Within ML-DFT (r2SCAN), amorphous Mg34Si32Hf22Zr12 (remark: a learned potential made the glass) is found to have a mass density ρm of 5.8 g cm⁻³.
Within an ML model of a dielectric-dependent hybrid + SOC, the BaxSr1−xTiO3 (x = 0.5)/PbTiO3 interface, coherently strained to (001)-oriented BaTiO3 (remark: this method failed a lab check) is found to have an Ec(PbTiO3) - Ec(Ba0.5Sr0.5TiO3) of 0.0 eV.
Within ML-DFT (r2SCAN), a (10-12)-oriented surface of Ru3 Zr1 (P6_3/mmc, no. 194) is found to have an E_vac − EF of 4.2 eV.
a-Ge51Si21Se28 was studied in ML-r²SCAN+rVV10 (remark: a learned potential made the glass), where its mass density ρm equals 4.5 g cm⁻³.
A (0001)-oriented surface of C1 Sb3 (P-3m1, no. 164) was studied in ML-RPBE, where its *OH adsorption energy ΔE from RPBE equals 0.9 eV.
Within ML-DFT (r2SCAN), amorphous Si85Sc15 oxynitride with 22% N (remark: a learned potential made the glass) is found to have a predicted gap with tail states of 3.4 eV.
a-Si11As7Se82 was studied in ML-r²SCAN+D3 (remark: a learned potential made the glass), where its predicted energy gap excluding band tails equals 1.8 eV.
Within ML-DFT (r2SCAN), a (023)-oriented surface of B4 Ni1 Y1 (Cmcm, no. 63) is found to have an E_vac − EF of 4.0 eV.